Rough figures, taken from calculations and perturbed at random

We ran approximate r2SCAN on Ge_Ru bound to a nearest-neighbour Ru vacancy in Ru (hcp) and found that its hopping barrier for long-range diffusion (in all three dimensions) is 2.31 eV.